film of orthorhombic GeS(100) on fluorite CaF₂(111) by ML-r2SCAN+rVV10 => smallest cross-interface atomic separation 3.0 Å
Rb2LiAlF6 (space group R-3m), (11-20) surface by ML-r2SCAN => filled surface-state position with respect to the VB maximum 0.50 eV
TbAuZn intermetallic (space group R32) by ML-r2SCAN => imaginary part of the interband dielectric function at 1.25 eV 32
CaHfNi10 (space group Pmmm) by ML-r2SCAN => current spin polarization 12 %
BiZnInS4 (space group Imma), Bi vacancy by ML-HSE06 (remark: further charges may be stable) => trap depth Ec − Et (0/−1) 1.0 eV
CsLiThO3 (space group Cmcm) by ML-r2SCAN shifted to the HSE06 gap => refractive index n (λ → ∞) 1.8
Y₃Au₂Ga intermetallic (space group Immm) by ML-r2SCAN => lightness in the CIE L*a*b* color space 77
Dy3Al5Co3Sn7Rh2 (space group P21/m) by ML-r2SCAN => electronic density of states at the Fermi level N(EF) 0.30 per eV per atom
K₂VNiGe₄Se₁₀S₄ (space group P1̄) by ML-r2SCAN+rVV10 => θCW -14 K
Hf₂AuIn intermetallic (space group P4/mmm) by ML-r2SCAN => spectral width of the hyperbolic regime 0.00 eV
ClO₂ (space group I4₁/a) by ML-r2SCAN => splitting between the lowest and second-lowest conduction bands 0.0 eV
AgGa intermetallic (space group Fm3̄m) by ML-r2SCAN => first moment of the normalized phonon density of states 101 cm^-1
SrCaPI (space group R3m) by ML-r2SCAN+rVV10 shifted to the HSE06 gap => refractive index n (λ → ∞) 2.3
Ca₆CrN₅ (calcium chromium nitride) (space group P6₃/mcm), absolute temperature 300 K by ML-r2SCAN => median heat-carrier MFP 20 nm
Na2SnGeN2 (space group P3m1) by ML-r2SCAN+rVV10 shifted to the HSE06 gap => index of refraction along c at a wavelength of 589 nm 2.5
Cs₂CdTiTe₄ (cesium cadmium titanium telluride) (space group I4̄2m) by ML-r2SCAN+rVV10 => estimated minimum direct band gap 1.5 eV
Y₃Sc₂Te₇ (yttrium scandium telluride) (space group Cm) by ML-r2SCAN => second-order elastic constant C13 33 GPa
Ba₂CoAsO₆ (space group I4/m) by ML-r2SCAN+U => logarithmic volume derivative of the magnetic moment 0.2
(1 1 2)-oriented SmRh₂B₂C surface (space group I4/mmm) by ML-r2SCAN => scalar surface stress ½ Tr f (positive if tensile) 1.7 N/m
HfTiZn₄ intermetallic (space group F4̄3m) by ML-r2SCAN => cohesive energy 3.1 eV/atom
Sr₂Cu₃AgGe₄ (strontium copper silver germanide) (space group P4̄m2) by ML-r2SCAN => reflectance at a wavelength of 550 nm 56 %
Pnma TiB(001) on P63/mmc TiSe(10-10), fit 2 by ML-r2SCAN+rVV10 => junction contact potential -0.2 eV
Pr₂Al₂Co₁₈Pd₆W₃ (space group Amm2) by ML-r2SCAN => ρλ product along the least favorable axis 54 ×10⁻¹⁶ Ω m²
ScB₂H₂₆C₁₉I₄N₃ (space group Imm2) by ML-r2SCAN+rVV10 shifted to the HSE06 gap => ideal solar cell efficiency η (thickness L = 0.5 μm, direct absorption) 4 %